compound; symmetry; system; method; remark; result
Ag1 Hf1 La1 Mg1 O4; Pmma, #51; -; ML-DFT-r2SCAN; -; formation energy -2.9 eV/atom
Cu1 Ga1 Y4; C2/c, #15; -; ML-DFT-r2SCAN; -; predicted band gap 0.0 eV
H28C34N2O5; P3m1, #156; -; ML-DFT-r2SCAN; -; electron effective mass 6 m_e
Ga1 In1 O3; P6_3/mmc, #194; In(Ga), at the allowed chemical potentials that minimize its formation energy; ML-r²SCAN with HSE06 band edges; further charges may be stable; formation energy with Fermi level in mid gap 0.4 eV